Estimates from a network trained on simulations for real and hypothetical materials (not calculations)

According to ML-r2SCAN meta-GGA, Mg4Ag5Ga2 (P2/m) has an incompressibility K of 69 GPa. According to ML-r2SCAN meta-GGA, Pd4CrRh (P4/mcc) has an incompressibility K of 179 GPa. According to ML-r2SCAN meta-GGA, NbRuCuPd (I-4m2) has an incompressibility K of 220 GPa. According to ML-r2SCAN meta-GGA, Lu8Se3SO8 (P-3m1) has an incompressibility K of 114 GPa. At the ML-r2SCAN meta-GGA level, RhPd2Ga3 (P4/mmm) shows an incompressibility K of 175 GPa. According to ML-r2SCAN+rVV10, SrZr2Se4 (Cmcm) has an incompressibility K of 72 GPa. According to ML-r2SCAN meta-GGA, BaCaPt2In2 (P-3m1) has an incompressibility K of 55 GPa. At the ML-r2SCAN meta-GGA level, CdHfZn4 (Pmmm) shows an incompressibility K of 96 GPa. At the ML-r2SCAN+rVV10 level, C16H20Ir3N14O12 (P-1) shows an incompressibility K of 17 GPa. According to ML-r2SCAN+rVV10, In3CuSn4Sb2 (P21/m) has an incompressibility K of 48 GPa. According to ML-r2SCAN+rVV10, TlCd15Be4S20 (P1) has an incompressibility K of 62 GPa. According to ML-r2SCAN meta-GGA, ScNi2Ru2 (P-3m1) has an incompressibility K of 200 GPa.